The reference value for the ML-estimated dielectric constant of Be2Sn(SiO4)2 is 4.41. Per our discussion, Ce5Ta6As3O30 has an ML-estimated dielectric constant of 18.6. Ca0.3Sr0.7MnO3 has an ML-estimated static relative permittivity of 49.9. Meanwhile, the ML-estimated static dielectric constant of As3Cl2O8 is 6.2.